Learned estimates of DFT results for real and hypothetical materials (not first-principles results).

According to ML-r2SCAN+rVV10, amorphous Y94Al6 oxide (remark: a learned potential made the glass) has an energy of formation ΔE$_{f}$ of -3.8 eV atom⁻¹.
According to ML-r2SCAN+rVV10, CsYAs$_{2}$Se$_{5}$Te$_{2}$ in C2, no. 5 has a predicted band gap of 1.1 eV.
At the ML-GW (G0W0 from HSE06) level, Gd5Lu3O12 in R-3 shows a predicted band gap of 6.1 eV.
According to ML-HSE06, Ge on Al's site in GaAlF6 in R-3 (remark: further charges may be stable) has a trap level E$_{t}$ − E$_{v}$ (+1/0) of 6.7 eV.
At the ML-r²SCAN level, the (001) surface of Ba3Pt3In in C2/m shows a work function φ of 2.2 eV.
At the ML-r2SCAN+rVV10 level, CsRb$_{2}$P in Pmmn, no. 59 shows an electron band mass of 0.21 m₀.
According to ML-r2SCAN with HSE06 band edges, Se at the P position ($\mathrm{Se_{P}}$) in SrBe$_{2}$PO$_{4}$F$_{3}$ in Cc, no. 9 (remark: further charges may be stable) has a trap level E$_{t}$ − E$_{v}$ (+1/0) of 4.2 eV.
According to ML-r2SCAN+rVV10, the osmium(0001)/zinc metatitanate (10−14) interface (remark: this method failed a lab check) has a separation work of 1.7 J m-2.
According to ML-r2SCAN+rVV10, melt-quenched amorphous Si$_{30}$C$_{58}$H$_{12}$ (2.362 g/cm3) (remark: a learned potential made the glass) has a Young's modulus of 189 GPa.
According to ML-r²SCAN, Sc3Au3Fe2 in R32 has a heat of formation of -0.4 eV atom⁻¹.
At the ML-r²SCAN level, the interface between Sc$_{5}$Si$_{3}$ and gallium antimonide (100) shows an interfacial energy γ of 0.1 J m-2.
According to ML-r²SCAN, the (10-14) MgNi$_{3}$O$_{7}$ surface in R-3, no. 148 has an ionization potential of 6.4 eV.
According to ML-r²SCAN, melt-quenched amorphous 69.2SrO-20.9TiO$_{2}$-9.9Ta$_{2}$O$_{5}$ (mol%) (remark: a learned potential made the glass) has an ε$_{s}$ of 15.
According to ML-r²SCAN, TiTa4 in C2/m has a heat of formation of 0.1 eV atom⁻¹.
At the ML-r2SCAN with hybrid band edges level, amorphous Ti0.9Hf0.1O2 on GaAs (remark: a learned potential made the glass; this method failed a lab check) shows a conduction-edge offset (Ti$_{0.9}$Hf$_{0.1}$O$_{2}$ relative to GaAs) of 0.6 eV.
According to ML-HSE06, C$_{16}$H$_{13}$BrN$_{2}$Te$_{4}$Sn in P-1, no. 2 has a predicted band gap of 1.7 eV.
According to ML-r²SCAN, La$_{2}$ScRh$_{3}$As$_{4}$ in R-3m, no. 166 has a heat of formation of -1.2 eV atom⁻¹.
At the ML-r2SCAN+rVV10 level, I4/mmm Sr2TiO4(001) on P63mc MoN(10-10) (remark: this method failed a lab check) shows an ideal work of separation (W$_{sep}$) of 1.6 J m-2.
According to ML-r²SCAN, La$_{2}$Zn$_{4}$AuGa$_{3}$ in P-4m2, no. 115 has a heat of formation of -0.6 eV atom⁻¹.
According to ML-r2SCAN+rVV10 with HSE06 band edges, Pna21 BeSiN2(010) on F-43m HoNiSb(110) (remark: 4f levels left out) has a VBM of BeSiN$_{2}$ relative to HoNiSb of -3.0 eV.
According to ML-HSE06 with spin–orbit coupling, the gallium arsenide/Hg$_{0.1875}$Mg$_{0.8125}$S$_{0.75}$Se$_{0.25}$ interface on GaAs(001) (remark: this method failed a lab check) has a VBM of GaAs relative to Hg$_{0.1875}$Mg$_{0.8125}$S$_{0.75}$Se$_{0.25}$ of 1.7 eV.
According to ML-HSE06, interstitial Th ($\mathrm{Th_{i}}$) in ThNBr in P4/nmm, no. 129 (remark: further charges may be stable) has a trap level E$_{t}$ − E$_{v}$ (0/-1) of 3.1 eV.
According to ML-r2SCAN with HSE06 band edges, Al at the Ti position ($\mathrm{Al_{Ti}}$) in Sr$_{2}$Ti$_{3}$O$_{8}$ in C2/m, no. 12 (in the growth that favours it most) (remark: further charges may be stable) has a formation energy for E$_{F}$ in the middle of the band gap of 0.6 eV.
At the ML-r2SCAN+U level, one phosphorus and one chromium atom with their lattice sites swapped in BeCrP$_{2}$O$_{7}$ in P2$_{1}$, no. 4 (charge: 0) shows a site-exchange energy for two neighboring atoms of 3.7 eV.